# Surrogate-model predictions for known or invented materials (not first-principles results)

crystal	space group	functional	estimated band gap Eg [eV]
WPbCaO6	P4_2nm, tetragonal	ML-r²SCAN+rVV10	1.74